Throughout this document, values are a machine-learned model's estimates of what the named functional would produce, not calculations or measurements. Some random noise has been added.

When the nitrogen–fluorine complex (N$_{i}$–F$_{O}$) in fluorite cerium dioxide is treated with estimated hybrid DFT (HSE06), the binding energy of the complex for neutral pair from neutral constituents (energy cost of separating the pair) is about 2.07 eV.
Q: What is the estimated hybrid DFT (HSE06) binding energy (positive if they attract) (between neutral defects) for Cl on O's site next to interstitial C in MgO (Fm-3m)? A: 3.5 eV.
For a system consisting of a defect pair in single-layer WS₂ with one Mn atom adsorbed on the sheet next to Sc on the W sublattice, the estimated hybrid DFT (HSE06) binding energy (separated minus paired, all defects neutral) is 2.6 eV.
The value we adopt for the estimated hybrid DFT (HSE06) E_b for neutral defects (positive means attraction) of substitutional P on the O site neighboring an interstitial C atom in rhombohedral LaAlO3 (No. 167) is 2.4 eV.
Q: What is the estimated hybrid DFT (HSE06) pairing energy (neutral defects, > 0 is attractive) for Pd on Al's site next to vanadium on Al's site in theta-Al2O3 (C2/m)? A: about 1.3 eV.
If estimated hybrid DFT (HSE06) is used for the yttrium–selenium complex (Y_In–Se_P) in indium(III) phosphide, the resulting binding energy of the complex (neutral pair from neutral constituents, energy released on pairing) is about 0.79 eV.
Evaluating the pair binding energy for the Fe adatom and one Ca atom in place of a host Mo atom on neighbouring sites in single-layer MoSe₂ (remark: all defects neutral) with estimated hybrid DFT (HSE06) gives about 1.9 eV.
The predicted E<sub>bind</sub> (positive if bound) for neutral defects for the N–Pd complex (N<sub>F</sub>–Pd<sub>i</sub>) in cubic CaF<sub>2</sub> (Fm-3m, no. 225), using estimated hybrid DFT (HSE06), is 5.8 eV.
Applied to the Cr–Co complex (Crᵢ–Coᵢ) in anatase (TiO₂), estimated hybrid DFT (HSE06) gives the pairing energy (neutral defects, energy released on pairing) as 0.5 eV.
When a substitutional Bi impurity at the O site neighboring a Na interstitial defect in m-HfO2 is treated with estimated hybrid DFT (HSE06), the binding energy (positive if they attract) (between neutral defects) is 2.46 eV.
